crystal, space group, case, functional, remark, result
V2Al2O7, Cm, "(010) slab, from the bulk band edges", ML-r²SCAN+U, -, ionization energy 5.61 eV
BT4, Pmmn, Rh interstitial defect, "an ML model of the study of a defect (r²SCAN, against HSE06's band edges, with one trapped carrier's self-interaction removed)", further charges may be stable, "defect's formation energy in mid-gap, under the growth that favours it 0.47 eV"
a-Hf0.8Ti0.2O1.71N0.19 on a Si substrate, -, -, ML-r²SCAN with hybrid band edges, a learned potential made the glass; this method failed a lab check, electron barrier 0.82 eV
LaY0.5Sc0.5O3/Sr0.5Pb0.5Zr0.5Ge0.5O3 heterostructure on YLuO3(001), -, -, an ML model of a dielectric-dependent hybrid with spin–orbit coupling, this method failed a lab check, hole barrier from the first layer into the second -0.60 eV
RbSO2Br, P2_1/m, -, ML-DFT (r2SCAN), -, mean electron effective mass 0.88 m_e
Ni(001) on a Ta2O5(100) substrate, -, -, ML-r²SCAN+rVV10, this method failed a lab check, work of separation 1.51 J/m²
Re2AcO8Cl, C2/m, -, ML-DFT (r2SCAN), -, mean electron effective mass 2.64 m_e
indium titanate, Pnma, O self-interstitial, ML-hybrid DFT (HSE06), further charges may be stable, transition level above valence band (+1/0) 1.40 eV
Pt4BeS5, I-4m2, (114) slab, ML-DFT (r2SCAN), -, ionization energy 5.74 eV
bilayer of InS, -, -, ML-r²SCAN+rVV10, this method failed a lab check, work of separation 0.244 J/m²
orthorhombic TiLa2O5, -, "neutral La vacancy, in the lanthanum-rich limit", ML-DFT (r2SCAN), -, formation energy 13.02 eV
Ba3BTe3P, P6_3/mmc, temperature: 300 K, ML-DFT (r2SCAN), -, isotopically pure lattice thermal conductivity 0.82 W/(m K)
Zr3CuBa3Si2, P-62m, -, ML-DFT (r2SCAN), -, bulk modulus 42.4 GPa
ReRb3O5, P3_121, -, ML-DFT (r2SCAN), -, electronic permittivity 2.84
La2Sc5Si2Ge4Ru, I-4m2, -, ML-DFT-PBEsol, -, bulk modulus 89 GPa
SnZrNbOx glass (Sn:Zr:Nb = 77:12:11), -, -, ML-r²SCAN with HSE06's shift, a learned potential made the glass; this method failed a lab check, estimated Tauc gap 3.09 eV
film of TmAu(110) [Pm-3m] on La2Zr2O7(110) [Fd-3m], -, -, ML-r²SCAN+rVV10, this method failed a lab check, work of separation 1.29 J/m²
WV4, Cmcm, -, ML-DFT (r2SCAN), -, estimated band gap 0.00 eV
Ag3InGeO5, P-1, -, ML-DFT (r2SCAN), -, mean electron effective mass 0.35 m_e
UHfC2, R-3m, (0001) surface, ML-DFT (r2SCAN), -, work function 2.97 eV
molybdenum(IV) oxide, P6_3/mmc, O-site F, ML-r²SCAN+rVV10 with HSE06 band edges, further charges may be stable, transition level above valence band (+1/0) 0.99 eV
HfRb2I6, Fm-3m, -, ML-r²SCAN+rVV10, -, formation energy -1.39 eV/atom
C6H20N6O8Pt, P-1, -, ML-DFT (r2SCAN), -, static dielectric constant 4.43
"Al–O–H glass (56 at.% Al, 10 at.% O and 34 at.% H, mass density 1.941 g cm⁻³)", -, -, ML-DFT (r2SCAN), a learned potential made the glass, static dielectric constant 10.3